A fitted model's guesses for materials that may not exist (not simulated directly).

When Ni2 Sc4 Tl5 [P2/m] is calculated with ML-r2SCAN, the lowest plasmon energy is 12.1 eV.
We ran ML-r2SCAN+U on Al1 Co1 O4 Rh1 [P4_122] and found that its predicted min. direct gap is 2.30 eV.
When Ag4 Ca1 Co8 Eu2 Zn16 [Cm] is calculated with ML-r2SCAN, the imaginary part of the dielectric constant at a wavelength of 633 nm is 20.4.
When As5 Ca4 In2 P1 Sn1 [P-1] is calculated with ML-r2SCAN+rVV10, the elastic constant C12 is 31 GPa.
We ran ML-r2SCAN on In1 Mg2 N4 Ta1 [I-42m] and found that its cohesive energy with SOC is 5.00 eV per atom.
When Ba3 Mn8 O30 Ti6 Zr1 [Cm] is calculated with ML-r2SCAN+U, the energy of the next same-spin conduction band above the lowest conduction band is 0.09 eV.
We ran ML-r2SCAN+rVV10 on potassium(110) [Im-3m] on top of Bi2TeO6(010) [Cmce] and found that its shortest interatomic distance across the interface is 2.52 angstrom.
We ran ML-r2SCAN+rVV10 on Al1 Li1 Mg1 Te4 Zn1 [I-4] and found that its elastic constant C11 is 54 GPa.
We ran ML-r2SCAN+rVV10 on Cd2PoSe [R3m] and found that its n-type DOS effective mass is 0.053 m₀.
We ran ML-r2SCAN on As4 Hf1 Hg1 Mg1 Zr1 [I-4] and found that its highest infrared-active longitudinal optical mode frequency is 296 cm-1.
When Ag1 P1 Se3 [C2/m] is calculated with ML-r2SCAN, the predicted V(dE_g/dV) is 0.56 eV.
We ran ML-r2SCAN shifted to the HSE06 gap on lead selenite (PbSeO3) [Pnma] and found that its c-axis refractive index at 589 nm is 2.19.